{"formula": "KLa(NH2)4", "sg": "C2/c, monoclinic", "xc": "ML-DFT (r2SCAN)", "band gap pressure coefficient [meV/GPa]": 141}